Estimated by a model fitted to DFT

formula  theory  remark  W<sub>sep</sub> [J/m²]
orthorhombic TiGe<sub>2</sub>(010)/hexagonal Hf(0001) interface  ML-predicted r²SCAN+rVV10  -  3.49
cubic CsPbBr<sub>3</sub>(100)/tetragonal AlInAs<sub>2</sub>(001) [zincblende (100)] interface  ML-predicted r²SCAN+rVV10  -  0.71
Fm-3m Pd(111) on R-3m RbLuO2(0001)  ML-predicted r²SCAN+rVV10  this method failed a lab check: work of separation  0.67
monoclinic TaSb<sub>2</sub>(001)/orthorhombic NiSi(111) interface  ML-predicted r²SCAN+rVV10  -  3.16